crystal & functional & remark & Vth change [V] \\
\hline
amorphous SiO2/HfO2 with an oxide layer of 50% B and 50% Tm & ML-DFT-r2SCAN & a learned potential made the glass; this method failed a lab check; the HfO2 is largely crystalline & -0.19 \\
amorphous SiO$_2$/HfO$_2$ stack with an oxide layer whose cations are 75% ytterbium and 25% gallium & ML-DFT-r2SCAN & a learned potential made the glass; this method failed a lab check; the HfO2 is largely crystalline & -0.18 \\
amorphous SiO$_2$/HfO$_2$ stack with an oxide layer whose cations are 50% holmium and 50% dysprosium & ML-DFT-r2SCAN & a learned potential made the glass; this method failed a lab check; the HfO2 is largely crystalline & -0.36 \\
amorphous SiO$_2$/HfO$_2$ stack with an oxide layer whose cations are 75% titanium and 25% barium & ML-DFT-r2SCAN & a learned potential made the glass; this method failed a lab check; the HfO2 is largely crystalline & -0.50 \\
amorphous SiO2/HfO2 with an oxide layer of 50% As and 50% Sr & ML-DFT-r2SCAN & a learned potential made the glass; this method failed a lab check; the HfO2 is largely crystalline & -0.74 \\
amorphous SiO$_2$/HfO$_2$ with a dipole layer of Be oxide & ML-DFT-r2SCAN & a learned potential made the glass; this method failed a lab check; the HfO2 is largely crystalline & 0.05 \\
amorphous SiO2/HfO2 with an oxide layer of 75% Ce and 25% V & ML-DFT-r2SCAN & a learned potential made the glass; this method failed a lab check; the HfO2 is largely crystalline & -0.47 \\
amorphous SiO$_2$/HfO$_2$ stack with an oxide layer whose cations are 75% radium and 25% molybdenum & ML-DFT-r2SCAN & a learned potential made the glass; this method failed a lab check; the HfO2 is largely crystalline & -1.03 \\
amorphous SiO$_2$/HfO$_2$ stack with an oxide layer whose cations are 75% barium and 25% indium & ML-DFT-r2SCAN & a learned potential made the glass; this method failed a lab check; the HfO2 is largely crystalline & -1.15 \\
amorphous SiO$_2$/HfO$_2$ stack with an oxide layer whose cations are 75% bismuth and 25% carbon & ML-DFT-r2SCAN & a learned potential made the glass; this method failed a lab check; the HfO2 is largely crystalline & -0.74 \\
amorphous SiO$_2$/HfO$_2$ stack with an oxide layer whose cations are 75% molybdenum and 25% praseodymium & ML-DFT-r2SCAN & a learned potential made the glass; this method failed a lab check; the HfO2 is largely crystalline & -0.36 \\
amorphous SiO$_2$/HfO$_2$ stack with an oxide layer whose cations are 50% germanium and 50% vanadium & ML-DFT-r2SCAN & a learned potential made the glass; this method failed a lab check; the HfO2 is largely crystalline & -0.18 \\
amorphous SiO2/HfO2 with an oxide layer of 75% Eu and 25% P & ML-DFT-r2SCAN & a learned potential made the glass; this method failed a lab check; the HfO2 is largely crystalline & -0.42 \\
amorphous SiO$_2$/HfO$_2$ stack with an oxide layer whose cations are 50% lithium and 50% thorium & ML-DFT-r2SCAN & a learned potential made the glass; this method failed a lab check; the HfO2 is largely crystalline & -0.70 \\
amorphous SiO2/HfO2 with an oxide layer of 75% Ba and 25% La & ML-DFT-r2SCAN & a learned potential made the glass; this method failed a lab check; the HfO2 is largely crystalline & -1.21 \\
amorphous SiO2/HfO2 with an oxide layer of 75% Bi and 25% V & ML-DFT-r2SCAN & a learned potential made the glass; this method failed a lab check; the HfO2 is largely crystalline & -0.59 \\
amorphous SiO$_2$/HfO$_2$ stack with an oxide layer whose cations are 75% niobium and 25% titanium & ML-DFT-r2SCAN & a learned potential made the glass; this method failed a lab check; the HfO2 is largely crystalline & -0.20 \\
amorphous SiO$_2$/HfO$_2$ stack with an oxide layer whose cations are 75% silver and 25% tungsten & ML-DFT-r2SCAN & a learned potential made the glass; this method failed a lab check; the HfO2 is largely crystalline & -0.87 \\
amorphous SiO$_2$/HfO$_2$ stack with a layer of gallium oxide at a cation areal density of 3.6×10¹⁴ cm⁻² & ML-DFT-r2SCAN & a learned potential made the glass; this method failed a lab check; the HfO2 is largely crystalline & 0.13 \\
amorphous SiO$_2$/HfO$_2$ stack with an oxide layer whose cations are 75% tin and 25% magnesium & ML-DFT-r2SCAN & a learned potential made the glass; this method failed a lab check; the HfO2 is largely crystalline & -0.10 \\
amorphous SiO$_2$/HfO$_2$ stack with an oxide layer whose cations are 75% lutetium and 25% rubidium & ML-DFT-r2SCAN & a learned potential made the glass; this method failed a lab check; the HfO2 is largely crystalline & -0.68 \\
amorphous SiO$_2$/HfO$_2$ stack with an oxide layer whose cations are 75% sodium and 25% tantalum & ML-DFT-r2SCAN & a learned potential made the glass; this method failed a lab check; the HfO2 is largely crystalline & -1.33 \\
amorphous SiO2/HfO2 with an oxide layer of 50% Rb and 50% Pa & ML-DFT-r2SCAN & a learned potential made the glass; this method failed a lab check; the HfO2 is largely crystalline & -0.96 \\
amorphous SiO$_2$/HfO$_2$ stack with an oxide layer whose cations are 50% lanthanum and 50% titanium & ML-DFT-r2SCAN & a learned potential made the glass; this method failed a lab check; the HfO2 is largely crystalline & -0.35 \\
amorphous SiO$_2$/HfO$_2$ stack with an oxide layer whose cations are 75% calcium and 25% carbon & ML-DFT-r2SCAN & a learned potential made the glass; this method failed a lab check; the HfO2 is largely crystalline & -0.81 \\
amorphous SiO$_2$/HfO$_2$ stack with an oxide layer whose cations are 50% strontium and 50% yttrium & ML-DFT-r2SCAN & a learned potential made the glass; this method failed a lab check; the HfO2 is largely crystalline & -0.84 \\
amorphous SiO$_2$/HfO$_2$ stack with an oxide layer whose cations are 75% tin and 25% strontium & ML-DFT-r2SCAN & a learned potential made the glass; this method failed a lab check; the HfO2 is largely crystalline & -0.35 \\
amorphous SiO$_2$/HfO$_2$ stack with an oxide layer whose cations are 50% bismuth and 50% tungsten & ML-DFT-r2SCAN & a learned potential made the glass; this method failed a lab check; the HfO2 is largely crystalline & -0.48 \\
amorphous SiO2/HfO2 with an oxide layer of 75% Y and 25% Na & ML-DFT-r2SCAN & a learned potential made the glass; this method failed a lab check; the HfO2 is largely crystalline & -0.82 \\
amorphous SiO$_2$/HfO$_2$ stack with an oxide layer whose cations are 75% tin and 25% uranium & ML-DFT-r2SCAN & a learned potential made the glass; this method failed a lab check; the HfO2 is largely crystalline & -0.07 \\
amorphous SiO$_2$/HfO$_2$ stack with an oxide layer whose cations are 75% tantalum and 25% molybdenum & ML-DFT-r2SCAN & a learned potential made the glass; this method failed a lab check; the HfO2 is largely crystalline & -0.29 \\
amorphous SiO$_2$/HfO$_2$ stack with an oxide layer whose cations are 75% beryllium and 25% lithium & ML-DFT-r2SCAN & a learned potential made the glass; this method failed a lab check; the HfO2 is largely crystalline & -0.23 \\